Calculated results with some random noise added

compound	system	method	Eb (> 0 is attractive) for Fermi level at the valence band maximum [eV]
diamond (C)	phosphorus–arsenic complex (PC–AsC)	approximate HSE06 hybrid DFT	-2.94